Surrogate-model predictions

Crystal & Theory & Remark & Work of separation W$_{sep}$ [J/m2] \\
\hline
Cmcm TaB(111) on F-43m CuI(110) & surrogate r2SCAN+rVV10 & this method failed a lab check: work of separation & 1.5 \\
MoC(10-10) [P-6m2]/Cu$_{3}$Ge(100) [Pmmn] interface & surrogate r2SCAN+rVV10 & - & 2.9 \\